Output of a DFT surrogate for materials that may not exist (not simulated directly)

formula & method & remark & work of separation [J/m²] \\
\hline
F-43m ZnTe(100) on Pm-3m BaZrO3(100) & ML-r²SCAN+rVV10 & this method failed a lab check & 0.87 \\